monoclinic Sr₂GeRuO₆ (space group No. 14); ML-r2SCAN+U; Θ_D from the first moment of the phonon DOS: 610 K
BaSrLi5YS6 (space group P-1); ML-r2SCAN; Θ_D from the first moment of the phonon DOS: 443 K
LaAl3Sc4O12 (space group Pm); ML-r2SCAN; Θ_D from the first moment of the phonon DOS: 764 K
rhombohedral Mg₃TaON₃ (space group No. 160); ML-r2SCAN; Θ_D from the first moment of the phonon DOS: 761 K
tetragonal YCu₄Ge₂ (space group No. 136); ML-r2SCAN; Θ_D from the first moment of the phonon DOS: 292 K
orthorhombic Sr₃NiO₄ (space group No. 65); ML-r2SCAN+U; Θ_D from the first moment of the phonon DOS: 468 K
monoclinic SrGeMoO₆ (space group No. 15); ML-r2SCAN+U; Θ_D from the first moment of the phonon DOS: 719 K
Li4Ag6Pd5Cl20 (space group P4/ncc); ML-r2SCAN; Θ_D from the first moment of the phonon DOS: 323 K
rhombohedral YZrPBrN (space group No. 148); ML-r2SCAN+rVV10; Θ_D from the first moment of the phonon DOS: 475 K
monoclinic Ba₂InPaS₆ (space group No. 14); ML-r2SCAN; Θ_D from the first moment of the phonon DOS: 306 K
BaCaCuF7 (space group P21/c); ML-r2SCAN; Θ_D from the first moment of the phonon DOS: 495 K
K2PoI6 (space group Fm-3m); ML-r2SCAN+rVV10; Θ_D from the first moment of the phonon DOS: 134 K
CaPd13 (space group Fm-3c); ML-r2SCAN; Θ_D from the first moment of the phonon DOS: 263 K
tetragonal Al₁₀Cd₂Hg₃S₂₀ (space group No. 82); ML-r2SCAN+rVV10; Θ_D from the first moment of the phonon DOS: 483 K
trigonal Cs₂Ga₂Sb₂O₇ (space group No. 164); ML-r2SCAN; Θ_D from the first moment of the phonon DOS: 576 K
rhombohedral ZnMnSn₂O₆ (space group No. 146); ML-r2SCAN+U; Θ_D from the first moment of the phonon DOS: 654 K
monoclinic Gd₃Lu₃Ga₁₀O₂₄ (space group No. 8); ML-r2SCAN; Θ_D from the first moment of the phonon DOS: 687 K
trigonal Sn₂ZrC₃ (space group No. 164); ML-r2SCAN; Θ_D from the first moment of the phonon DOS: 680 K
orthorhombic CaMo₂O₅ (space group No. 63); ML-r2SCAN+U; Θ_D from the first moment of the phonon DOS: 674 K
tetragonal ordered Sr₀.₅Ca₀.₅Te (space group No. 123); ML-r2SCAN+rVV10; Θ_D from the first moment of the phonon DOS: 208 K
triclinic Sr₂Dy(BO₃)₂Cl (space group No. 2); ML-r2SCAN; Θ_D from the first moment of the phonon DOS: 833 K
hexagonal InMo₃Te₃ (space group No. 176); ML-r2SCAN+rVV10; Θ_D from the first moment of the phonon DOS: 267 K
orthorhombic ZnSnSbAs (space group No. 24); ML-r2SCAN+rVV10; Θ_D from the first moment of the phonon DOS: 270 K
KVO3 (space group Pma2); ML-r2SCAN+rVV10; Θ_D from the first moment of the phonon DOS: 686 K
orthorhombic FeGe₂O₅ (space group No. 63); ML-r2SCAN+U; Θ_D from the first moment of the phonon DOS: 760 K
monoclinic IrF₃ (space group No. 12); ML-r2SCAN+rVV10; Θ_D from the first moment of the phonon DOS: 629 K
Ba2Ti18AlO38 (space group C2/m); ML-r2SCAN; Θ_D from the first moment of the phonon DOS: 732 K
tetragonal YBi(PO₄)₂ (space group No. 119); ML-r2SCAN+U; Θ_D from the first moment of the phonon DOS: 882 K
Ba3SnTe4 (space group P4/mmm); ML-r2SCAN+rVV10; Θ_D from the first moment of the phonon DOS: 152 K
MoFeP (space group P21/m); ML-r2SCAN; Θ_D from the first moment of the phonon DOS: 509 K
La3BS6 (space group Cmc21); ML-r2SCAN; Θ_D from the first moment of the phonon DOS: 425 K
VPdO4 (space group C2/c); ML-r2SCAN+U; Θ_D from the first moment of the phonon DOS: 757 K